Compound; Space group; Case; Functional; Remark; Result
Ag2ZnGeSe4; I-4; I on Se's site, in the growth that favours it most; ML-r2SCAN with HSE06 band edges; further charges may be stable; defect formation energy at mid-gap 1.3 eV
CeAgBi; F-43m; -; ML-r2SCAN+rVV10; without LO-TO splitting; maximum zone-center phonon frequency (no LO-TO splitting) 120 cm-1
V2C on Si(001), with segregated As; -; -; ML-r2SCAN with HSE06 band edges; this method failed a lab check; electron injection barrier 0.4 eV
a-Sm₀.₈Sc₀.₂O₁.₅ on top of 1L MoS₂; -; -; ML-r2SCAN with hybrid band edges; "a learned potential made the glass; this method failed a lab check; 4f levels left out"; electron injection barrier 3.3 eV
YGa₀.₇₅Lu₀.₂₅O₃/KTa₀.₂₅Nb₀.₇₅O₃ interface on BaTi₀.₅Ge₀.₅O₃(001); -; -; an ML model of a dielectric-dependent hybrid + SOC; this method failed a lab check; valence band offset ΔE_v (positive if lower in KTa₀.₂₅Nb₀.₇₅O₃) 0.0 eV
1L SnS/Cu (100) interface; -; -; ML-r2SCAN+rVV10; -; work of adhesion W_adh for rigid separation 1.1 J/m2
AlSF; I4̄m2; -; ML-DFT (r2SCAN); -; bulk modulus K 93 GPa
Ho₂SiCl₂ (011̄5); R3̄m; -; ML-r2SCAN+rVV10; 4f levels left out; ionisation energy 4.2 eV